ML-r²SCAN gives Cs2SbS3 [Cc] a mean linear thermal expansion at 300 K of 29.1 ppm/K.
ML-r²SCAN predicts that HgMg31O32 [#221] has a mean linear thermal expansion at 300 K of 10.7 ppm/K.
ML-r2SCAN, quasi-harmonic to first order gives MgScNa [#156] a mean linear thermal expansion at 300 K by r2SCAN of 23.9 10⁻⁶/K.
ML-r2SCAN, quasi-harmonic to first order predicts that ZrNi2Ge [#62] has a mean linear thermal expansion at 300 K by r2SCAN of 10.8 10⁻⁶/K.
ML-r2SCAN, quasi-harmonic to first order gives Rh3Ir4CoZr4Mg4 [#5] a mean linear thermal expansion at 300 K by r2SCAN of 8.6 10⁻⁶/K.
ML-r²SCAN gives Ge7PdO8 [P4/m] a mean linear thermal expansion at 300 K of 12.3 ppm/K.
ML-r2SCAN, quasi-harmonic to first order predicts that Mn6CeB4 [#191] has a mean linear thermal expansion at 300 K by r2SCAN of 9.4 10⁻⁶/K.
ML-r2SCAN+rVV10, quasi-harmonic to first order gives In2IrSr [#63] a mean linear thermal expansion at 300 K by r2SCAN of 13.0 10⁻⁶/K.
ML-r²SCAN gives BT2 (BaTi2O5) [#5] a mean linear thermal expansion at 300 K of 10.1 ppm/K.
ML-r²SCAN predicts that Cu2La9Sb3N7 [#166] has a mean linear thermal expansion at 300 K of 10.4 ppm/K.
ML-r2SCAN, quasi-harmonic to first order predicts that Pd4Ni12Al20NbTa3 [#12] has a mean linear thermal expansion at 300 K by r2SCAN of 9.5 10⁻⁶/K.
ML-r²SCAN gives KZn8TeRhSe9 [P6322] a mean linear thermal expansion at 300 K of 10.3 ppm/K.
ML-r2SCAN, quasi-harmonic to first order predicts that O-AlNbTi2 has a mean linear thermal expansion at 300 K by r2SCAN of 7.7 10⁻⁶/K.
ML-r2SCAN, quasi-harmonic to first order predicts that NaCl-type radium oxide has a mean linear thermal expansion at 300 K by r2SCAN of 15.6 10⁻⁶/K.
ML-r2SCAN+rVV10 gives SrCsP [#62] a mean linear thermal expansion at 300 K of 17.2 ppm/K.
ML-r²SCAN gives Pd13Ir3Sb16 [#10] a mean linear thermal expansion at 300 K of 10.9 ppm/K.
ML-r2SCAN, quasi-harmonic to first order gives Hf5Sb3As [P63/mcm] a mean linear thermal expansion at 300 K by r2SCAN of 11.3 10⁻⁶/K.
ML-r2SCAN, quasi-harmonic to first order predicts that Lu3PbC [Pm-3m] has a mean linear thermal expansion at 300 K by r2SCAN of 9.1 10⁻⁶/K.
ML-r2SCAN, quasi-harmonic to first order gives ZnSiO3 [Pbca] a mean linear thermal expansion at 300 K by r2SCAN of 8.4 10⁻⁶/K.
ML-r2SCAN, quasi-harmonic to first order gives Pt6La6Ge17 [#217] a mean linear thermal expansion at 300 K by r2SCAN of 10.8 10⁻⁶/K.
ML-r²SCAN gives Sc3Ge2 [#194] a mean linear thermal expansion at 300 K of 11.3 ppm/K.
ML-r2SCAN, quasi-harmonic to first order gives Rh12Bi2AgFe9 [#123] a mean linear thermal expansion at 300 K by r2SCAN of 10.9 10⁻⁶/K.
ML-r2SCAN, quasi-harmonic to first order predicts that ZrNiW [#62] has a mean linear thermal expansion at 300 K by r2SCAN of 7.2 10⁻⁶/K.
ML-r²SCAN predicts that Ta2BC [#194] has a mean linear thermal expansion at 300 K of 5.2 ppm/K.